Surrogate-model predictions

{"formula": "Pm-3m SmRh(111) on Fm-3m Ag(100)", "xc": "estimated r²SCAN+rVV10", "ideal work of separation [J m-2]": 2.46}
{"formula": "P-4m2 InGaSb2(100) [zincblende (110)] on P42/mnm MnO2(110)", "xc": "estimated r²SCAN+rVV10", "ideal work of separation [J m-2]": 1.47}
{"formula": "Im-3m Fe(100) on Pnma CaZrO3(010)", "xc": "estimated r²SCAN+rVV10", "remark": "this method failed a lab check: work of separation", "ideal work of separation [J m-2]": 2.1}
{"formula": "fcc Ni (100) on a monoclinic ZrS3 (001) substrate", "xc": "estimated r²SCAN+rVV10", "remark": "this method failed a lab check: work of separation", "ideal work of separation [J m-2]": 2.12}
{"formula": "tetragonal Zr2Ni (110) on a monoclinic NbAs2 (10-1) substrate", "xc": "estimated r²SCAN+rVV10", "ideal work of separation [J m-2]": 3.35}
{"formula": "Fd-3m MgAl2O4(100) on Pnma CsPbBr3(010)", "xc": "estimated r²SCAN+rVV10", "ideal work of separation [J m-2]": 1.12}
{"formula": "Pnma TiSi(001) on Pmmn RuB2(001)", "xc": "estimated r²SCAN+rVV10", "ideal work of separation [J m-2]": 3.46}
{"formula": "tetragonal Zr3Si (100) on a cubic ZnS (110) substrate", "xc": "estimated r²SCAN+rVV10", "remark": "this method failed a lab check: work of separation", "ideal work of separation [J m-2]": 2.35}